Estimated by a model fitted to DFT

compound  symmetry  case  theory  remark  result
elemental silicon-I  -  Sn–Pd defect pair ($\mathrm{Sn_{Si}}$–$\mathrm{Pd_{Si}}$)  ML-estimated HSE  shallow levels aren't counted  transition level above valence band (+2/+1) 0.05 eV
rhombohedral lanthanum aluminium oxide  R$\bar{3}$c  Sr–Ag defect pair ($\mathrm{Sr_{La}}$–$\mathrm{Ag_{Al}}$)  surrogate HSE  shallow levels aren't counted  transition level above valence band (-2/-3) 1.68 eV
beta-gallium sesquioxide  -  P–Cl defect pair ($\mathrm{P_{Ga}}$–$\mathrm{Cl_{O}}$)  surrogate HSE  shallow levels aren't counted  transition level above valence band (+3/+1) 2.94 eV
alpha-gallium mononitride  -  C–Cd defect pair ($\mathrm{C_{i}}$–$\mathrm{Cd_{Ga}}$)  estimated HSE  shallow levels aren't counted  transition level above valence band (+1/0) 1.74 eV
wurtzite aluminium nitride  P6$_{3}$mc  N–Li defect pair ($\mathrm{N_{i}}$–$\mathrm{Li_{Al}}$)  ML-predicted HSE  shallow levels aren't counted  transition level above valence band (0/-1) 1.96 eV
A-lanthanum sesquioxide  -  Y–Se defect pair ($\mathrm{Y_{La}}$–$\mathrm{Se_{O}}$)  surrogate HSE  shallow levels aren't counted  transition level above valence band (+4/+2) 1.03 eV
α-aluminum(III) oxide  -  Lu–Li defect pair ($\mathrm{Lu_{Al}}$–$\mathrm{Li_{Al}}$)  estimated HSE  shallow levels aren't counted  transition level above valence band (+1/0) 0.82 eV
BN  F-43m  vacancy of B next to interstitial Cr  surrogate HSE  shallow levels aren't counted  transition level above valence band (-1/-2) 4.22 eV